Source of all values: a machine-learned model estimating the named method's output, not calculations or measurements. Some random noise has been added.

According to surrogate HSE06, the incremental binding energy (separate cluster and interstitial minus the combined complex, all neutral) for an interstitial Pt atom attached to a dopant-vacancy complex of composition Al2V in silicon equals 4.4 eV.
The short answer is that the surrogate r2SCAN bulk-to-interface segregation energy for Zn at a site normally held by Si at the interface of Sc5Si3 on Si(111) (remark: an idealized interface) is -1.2 eV.
Question: For a defect pair in tetragonal SrTiO3 with the In-on-Sr substitution next to one Zr atom in an interstitial position, what is the association energy (energy released on pairing, with all species neutral) in surrogate HSE06? Answer: 2.9 eV.
The surrogate r2SCAN+rVV10 functional places the interfacial work of separation (both surfaces relaxed, impurity retained by the one that binds it more strongly) for Co(0001) deposited over Cl at 3.1 atoms per nm² on HfO2(001) (tetragonal zirconia structure) (remark: this method failed a lab check: a work of adhesion's change between two substrates) at 0.42 J/m2.
For the LaGe/Si(001) interface with H at an interstitial site (remark: an idealized interface), surrogate r2SCAN gives the segregation energy (dopant energy at the best interface site minus that inside the semiconductor) as -2.45 eV.
At the surrogate r2SCAN level, the relaxed separation work for the Co(0001)/Al-ended Ti2AlN(0001) (211 MAX structure) interface with 2.9 Ti atoms per square nanometre (remark: not checked against measurements) is 3.8 J/m2.
For reference, the surrogate r2SCAN+rVV10 work of separation (relaxed separated slabs minus the joined interface, per unit area, with the impurity on its preferred side) for the Cr(110)/NbO(110) (niobium monoxide structure) boundary decorated with Al impurities at 4.0e14 cm⁻² (remark: this method has passed no lab check, and failed one on pairs that react) is about 3.1 J/m².
For the 1NN complex of Re on the Ge sublattice with an interstitial Nb atom in germanium, the pairing energy (isolated neutral defects minus neutral pair, positive if bound) at the surrogate HSE06 level of theory is about 2.2 eV.
The short answer is that the surrogate r2SCAN segregation energy (best interface site versus semiconductor bulk, negative values favour pile-up) for C on a host lattice site at the plane of contact between amorphous Y0.6B0.4O1.5 and Si(001) (remark: an idealized interface; a learned potential made the glass) is -1.8 eV.
